{"compound": "Te₄₉Se₃₄Sb₁₇ glass", "method": "ML-r2SCAN+rVV10", "remark": "a learned potential made the glass", "formation energy per atom [eV/atom]": 0.01}
{"compound": "non-crystalline Mo₆₀Cu₂₅Zr₁₅", "method": "ML-r²SCAN", "remark": "a learned potential made the glass", "formation energy per atom [eV/atom]": 0.25}
{"compound": "non-crystalline Co₈₅Zr₁₀Y₅", "method": "ML-r²SCAN", "remark": "a learned potential made the glass", "formation energy per atom [eV/atom]": 0.01}
{"compound": "non-crystalline Co₅₀W₄₇Si₃", "method": "ML-r²SCAN", "remark": "a learned potential made the glass", "formation energy per atom [eV/atom]": 0.27}